# Machine-learning estimates for possibly hypothetical materials (not calculations)

[ML-r2SCAN+U] CaO₄Sm₂ (space group #12), (100) face (remark: 4f levels left out): ionization potential = 5.3 eV
[ML-r2SCAN] Mg2GaAsN4 (space group Pmn21), (110) surface: ionization potential = 4.8 eV
[ML-r2SCAN] BaHfO₆W₂ (space group #38), (100) face: ionization potential = 1.6 eV
[ML-r2SCAN] GaNaO₄Pd (space group #74), (211) face: ionization potential = 5.3 eV